Estimates, from a fitted model

# ML-estimated band gap [eV]
BaLi2Sn0.4Ge0.6Se4: 2.2
RuSi0.6Ge0.4: 0.23
CuH2O5Te: 3.1
ScP(CdO3)2: 4.2
CdCu2GeTe1.2S2.8: 1.6
CsGdTe2: 2.3
Fdd2 AgAlGeS4: 3.0
SrBi6S10: 1.0
Li3BiO4: 2.9
RbHo2O3H: 4.5
ScTa0.75Nb0.25O4: 4.7
Cd0.97Zn0.03S: 2.5
Li0.96Zn0.04NbO3: 3.8
Cs2SnCl4.03Br1.97: 3.8
Gd1.8Y0.2Ti2S2O5: 1.8
MgAgPS4: 2.9
Al0.3Zn0.7P0.49S0.51: 2.7
cubic Pb0.9Na0.1Se (No. 225): 0.46
HgNd2S4: 2.1
SrEu2Te4: 1.0
KNd2O6Ta: 4.6
Ba3In2(PS4)4: 3.1
Cs2TiTe3O12: 3.0
Cs2SCl6: 2.7
Ba2TiO3F2: 3.5
Sr2.85Ni0.15N0.92O0.06Sb: 1.0
Li0.03Na0.97Cl: 8.4
Ga1.42Cu0.58S2.6: 2.2
RbLa(SO3)2: 6.0
Nd4TiS4O4: 1.2
LiV(CuS2)2: 1.5
CsBi7Se11: 0.44